EuAs5O14 (P2_1/c) by ML-DFT (r2SCAN) => total magnetic moment per atom 0.28 Bohr magnetons per atom
Fe2ZnGe2 (P-3m1) by ML-DFT (r2SCAN) => total magnetic moment per atom 0.00 Bohr magnetons per atom
Cd30SiSe21S11 (Cm) by ML-DFT (r2SCAN) => total magnetic moment per atom 0.00 Bohr magnetons per atom
Al2GeTe4 (I-4) by ML-HSEsol => total magnetic moment per atom 0.00 Bohr magnetons per atom